Predictions of a model fitted to DFT:

crystal & symmetry & case & theory & remark & result \\
\hline
rhombohedral Ag3Bi3SnS8 & R-3m, No. 166 & (0001) surface, from the bulk band edges & ML-DFT-HSE06 & - & VBM depth below vacuum 4.85 eV \\
triclinic BaZr6N & P-1, No. 2 & (031) surface & ML-DFT-r2SCAN & - & vacuum work function 3.03 eV \\
tetragonal CsAl3CoTeIr3 & P4mm, No. 99 & (001) surface & ML-r²SCAN+rVV10 & - & surface formation energy 0.23 J/m^2 \\
Pt(111) on VB(111) (CrB structure) & - & - & ML-r²SCAN+rVV10 & this method failed a lab check & work of separation 4.81 J/m^2 \\